Approximate values from a learned model (not calculations)

Compound & Space group & System & Method & Isochoric heat capacity [MJ/(m³ K)] \\
\hline
Ba4MgZr2MnS10 & Cmc2_1 & at 300 K & ML-r²SCAN+rVV10 & 1.54 \\
Li4Hg3Mo6Ir6Se20 & Fd-3m & at 300 K & ML-r2SCAN & 1.85 \\